Estimates, from a fitted model

Table. ML-estimated band gap [eV].
InAlS3: 2.85
Cs2AgBiBr5.91I0.09: 2.16
Hg2Tm2Sb4S11: 1.56
ScCuAs2Se6: 1.02
Cs3KMo2O8: 4.68
LaLiGeS4: 3.18
Cu0.37Sr0.63O: 1.43
KBiSeO: 1.30
Co2Ge3Pb4O13: 2.64
Mg0.16Ni0.84O: 3.90
Cs2SBr6: 2.19
SnCoLaO4: 2.50
K4Ag9Bi4Se12: 0.92
K0.99Se0.01LaS2: 3.77
Ga5Tm3O12: 4.94
ScGaS3: 2.57
BaSr2As2: 1.63
CuBSe0.1S1.9: 3.44
Rb3Nb9W4O32: 2.34
Cd0.07Hg0.93Se: 0.58
YPS0.9Se0.1 [Pnma]: 1.36
Si0.4Sn0.6: 0.62
KAsWO6: 3.52
Ba0.02ZrZn0.98O3: 4.91